Estimates, from a fitted model

Columns: ML-estimated Poisson's ratio; ML-estimated bulk modulus [GPa]; ML-estimated melting temperature [K]
Ce0.5Hf0.5Te6 is 0.26, 29.6, 1000